Machine-learning estimates, not calculations

Crystal & Space group & Case & Theory & Binding energy for Fermi level at the host's own trapped hole's level (positive means attraction) [eV] \\
\hline
o-hafnium oxide & Pca2$_1$ & vacancy–W complex (VO–WHf) & ML-predicted HSE06 & -0.22 \\